Approximate values from a learned model for possibly hypothetical materials

crystal & method & remark & electron barrier [eV] \\
\hline
VIr$_3$/H-terminated diamond(110) Schottky junction & ML-r²SCAN with HSE06 band edges & this method failed a lab check & 4.9 \\